Compound  Space group  Functional  Remark  Highest phonon wavenumber at q = 0 (without LO–TO splitting) [cm^-1]
K2TiF6  Cmcm  ML-DFT-r2SCAN  without LO-TO splitting  642
Ca4O6Os  R-3c, #167  ML-DFT-r2SCAN  without LO-TO splitting  650
AgCuMgS4Si  P1, #1  ML-DFT-r2SCAN  without LO-TO splitting  508
FGdO4Se  Pnma, #62  ML-DFT-r2SCAN  without LO-TO splitting  975
Gd2Nb2IrO11  P2/c  ML-DFT-r2SCAN  without LO-TO splitting  847
barium digermanate (BaGe2O5)  Cmce, #64  ML-DFT-HSE06  without LO-TO splitting  894
Cu7W  P-6m2, #187  ML-DFT-r2SCAN  without LO-TO splitting  261
Al2BaZn9  I4_1/amd, #141  ML-DFT-r2SCAN  without LO-TO splitting  283
C2H6BF4N5  P-1, #2  ML-r2SCAN+rVV10  without LO-TO splitting  3619
CuO2Rh  P6_3/mmc, #194  ML-DFT-r2SCAN  without LO-TO splitting  699
strontium titanate (SrTiO3)  R-3c, #167  ML-DFT-r2SCAN  without LO-TO splitting  801
cesium nitrate (CsNO3)  Pmmn, #59  ML-DFT-r2SCAN  without LO-TO splitting  1396